Q: What does ML-DD-RSH-CAM give for V_S in strontium sulphide in Fm-3m (remark: further charges may be stable)?
A: The (1+/0) CTL above the VBM is 3.41 eV.